Approximate values from a learned model for materials that may not exist (not first-principles results)

When CuPd7S8 (space group P2/m) is calculated with ML-r²SCAN+rVV10, the stiffness coefficient c11 is 167 GPa.
We ran ML-r²SCAN on BeZr2S4 (beryllium zirconium sulfide) (space group Cm, #8) and found that its stiffness coefficient c11 is 138 GPa.